InLa<sub>3</sub>Sb (space group Fmmm, no. 69) | ML-r2SCAN+rVV10 | lowest free-carrier plasma energy: 1.43 eV
Mg<sub>11</sub>NiZr (space group C2/m, no. 12) | ML-r2SCAN meta-GGA | lowest free-carrier plasma energy: 3.30 eV